Q: What does ML-r²SCAN+U give for ordered Sr₀.₅Ca₀.₅La₂MnO₆ in Pnma?
A: The ΔE_f is -3.17 eV per atom.